AsGe$_{3}$Sc$_{5}$ in P6$_{3}$/mcm was studied in ML-r²SCAN, where its volume equals 20 Å³ per atom.
tetragonal AlInP$_{2}$(001) [zincblende (100)]/hexagonal WC(10$\bar{1}$0) was studied in ML-r2SCAN+rVV10, where its shortest distance across equals 2.0 Å.
Be$_{2}$H$_{8}$LaNa in P$\bar{3}$ was studied in ML-HSE06, where its estimated band gap with spin-orbit coupling equals 4.7 eV.
Within ML-r2SCAN+rVV10, CdInAsS in Pca21 (at 300 K) is found to have a lattice thermal conductivity (c) of 10 W/(m K).